These calculated values have been blurred a little, so none is exact.

Turning to a vacancy of Be next to interstitial H in wurtzite BeO (P63mc), the approximate HSE06 complex binding energy (neutral defects, isolated defects minus complex) amounts to about 7.27 eV.
With approximate HSE06, the complex binding energy (neutral defects, isolated defects minus complex) for a pair made of N at the O position and Y at the La position (NO–YLa) in A-type lanthanum(III) oxide is -0.17 eV.
For a pair made of Ga at the Zr position and Sr at the Zr position (GaZr–SrZr) in baddeleyite (zirconium oxide) (remark: the host may rearrange around Ga_Zr–Sr_Zr(0); the host may rearrange around Sr_Zr(0)), the approximate HSE06 complex binding energy (neutral defects, isolated defects minus complex) is 1.64 eV.
Question: For a pair made of Al at the Ga position and Al at the Ga position (AlGa–AlGa) in monoclinic InGaZnO₄ (IGZO) (#10, ordered mixed crystal), what is the complex binding energy (neutral defects, isolated defects minus complex) in approximate HSE06? Answer: -0.1 eV.
In the case of a pair made of Sc at the Ga position and a H interstitial defect (Sc_Ga–Hᵢ) in hexagonal gallium(III) nitride, the complex binding energy (neutral defects, isolated defects minus complex) from approximate HSE06 is about 0.5 eV.
Density functional theory with approximate HSE06 puts the complex binding energy (neutral defects, isolated defects minus complex) for a pair made of Mg at the Ga position and N at the As position (MgGa–NAs) in zinc-blende gallium(III) arsenide at about 1.12 eV.
For a pair made of a Ga vacancy defect and a H interstitial defect (Vac_Ga–Hᵢ) in wurtzite gallium(III) nitride (#186), we find the approximate HSE06 complex binding energy (neutral defects, isolated defects minus complex) to be about 5.05 eV.
For La on Hf's site next to a vacancy of O in HfSiO4 (I41/amd), approximate HSE06 gives the complex binding energy (neutral defects, isolated defects minus complex) as about 3.61 eV.
The short answer is that the approximate HSE06 complex binding energy (neutral defects, isolated defects minus complex) for a pair made of Cd at the In position and Zn at the In position (CdIn–ZnIn) in cubic indium(III) phosphide (#216) (remark: the host may rearrange around Cd_In–Zn_In(0)) is 0.40 eV.
This section concerns O on P's site next to a vacancy of Ga in zinc-blende GaP (F-43m) (remark: v_Ga can rearrange into a lower defect), whose complex binding energy (neutral defects, isolated defects minus complex) in approximate HSE06 is about 2.5 eV.
Within the approximate HSE06 approximation, the complex binding energy (neutral defects, isolated defects minus complex) for Ta on Sn's site next to interstitial H in rutile SnO2 (P42/mnm) takes the value about -0.12 eV.
For a pair made of F at the O position and F at the O position (FO–FO) in monoclinic HfZrO₄ (HZO) (#7, ordered mixed crystal), the approximate HSE06 complex binding energy (neutral defects, isolated defects minus complex) is about 0.68 eV.
In approximate HSE06, the complex binding energy (neutral defects, isolated defects minus complex) associated with a pair made of Mg at the Hf position and an O vacancy defect (MgHf–VO) in monoclinic hafnium dioxide is about 6.79 eV.
We report the approximate HSE06 complex binding energy (neutral defects, isolated defects minus complex) for a pair made of C at the S position and O at the S position (CS–OS) in molybdenite (molybdenum(IV) sulfide) (#194) (remark: C_S–O_S(0) has its parts in two layers) as about 0.55 eV.
Estimated complex binding energy (neutral defects, isolated defects minus complex) for a pair made of Al at the Si position and a H interstitial defect (Al_Si–Hᵢ) in β-silicon nitride (approximate HSE06): 4.36 eV.
